Predictions of a model fitted to DFT for possibly hypothetical materials:

[ML-r²SCAN+rVV10] monolayer PdS2 on Bi(01-12): energy per unit area to separate the interface into unrelaxed slabs = 0.4 J/m^2
[ML-r²SCAN] MnPtZn4 (C2/m): K_0 = 123 GPa